README: all listed values are machine-learned estimates of what the stated method would give and should not be cited as calculations or measurements. Some random noise has been added.

The ML-predicted HSE06 neutral-pair binding energy (positive when the pair is more stable than its separate neutral parts) for Y occupying one Si site paired with substitutional B at nearest-neighbour distance in silicon is about 1.1 eV.
When one N atom in an interstitial position at an interface site in the V3B2/Si(111) stack (remark: an idealized interface) is treated with ML-predicted r2SCAN, the segregation energy (energy change on moving the dopant from inside the semiconductor to its most stable interface site) is -1.8 eV.
For the amorphous Ga2O3/Si3Ge(001) heterointerface hosting a single Sn atom replacing Si (remark: an idealized interface; a learned potential made the glass), the segregation energy (minimum dopant energy over interface sites minus its energy within the semiconductor) expected from ML-predicted r2SCAN is -0.35 eV.
Checked the ML-predicted HSE06 total cluster binding energy for a vacancy whose nearest neighbours include two Se and two Bi in Ge (remark: all defects neutral) and got 7.3 eV.
ML-predicted HSE06 pair stabilization energy (energy saved by combining two neutral defects into a neutral complex) for the nearest-neighbour configuration of an interstitial F atom and C at an interstitial site in C: 3.1 eV.
Our ML-predicted HSE06 estimate of the defect-pair binding energy for a complex of the Mn_i defect and Pt substituting for Si at nearest-neighbour separation in Si (remark: all defects neutral) is 2.1 eV.
Note on interstitial Ta in the interfacial region of amorphous Zr0.9Al0.1O1.95/Si(001) (remark: an idealized interface; a learned potential made the glass): bulk-to-interface segregation energy with ML-predicted r2SCAN is 0.0 eV.
Question: For Se at a site normally held by Si at the interface that Si(001) forms with VH2 (relaxed from COD 1538936) (remark: an idealized interface), what is the bulk-to-interface segregation energy in ML-predicted r2SCAN? Answer: -2.4 eV.
